Machine-learning estimates, not calculations

Formula & Space group & System & Method & Remark & Result \\
\hline
bixbyite indium(III) oxide & Ia-3, No. 206 & germanium diffusing interstitially, q = +2 & surrogate HSE06 & - & migration barrier 1.29 eV \\
α-aluminum oxide & R-3c, No. 167 & (Sb$_{\mathrm{Al}}$ + La$_{\mathrm{Al}}$) complex & ML-predicted HSE06 & - & binding energy (positive if they attract) (La_Al(0) + Sb_Al(-2) → La_Al–Sb_Al(-2)) 0.64 eV \\
GaP (gallium phosphide) & - & (V$_{\mathrm{P}}$ + Mo$_{\mathrm{Ga}}$) complex & ML-predicted HSE06 & shallow levels aren't counted & transition level above valence band (+1/0) 0.72 eV \\
bixbyite scandia & Ia-3, No. 206 & vacancy-mediated lutetium diffusion on the scandium sublattice, q = -3 & surrogate r2SCAN & - & migration barrier 2.97 eV \\
alpha-quartz SiO2 & P3221 & Ag on Si's site next to Li on Si's site & ML-estimated HSE06 & shallow levels aren't counted & transition level above valence band (+1/0) 0.98 eV \\
MgO (magnesium oxide) & - & carbon diffusing interstitially, q = -2 & ML-estimated HSE06 & - & migration barrier 2.34 eV \\
zinc-blende SiGe & - & (In$_{\mathrm{Si}}$ + Fe$_{\mathrm{Si}}$) complex, ordered mixed crystal & surrogate HSE06 & shallow levels aren't counted & transition level above valence band (0/-1) 0.31 eV \\
Si (silicon) & - & chromium diffusing interstitially, q = +3 & ML-r2SCAN & - & migration barrier 1.21 eV \\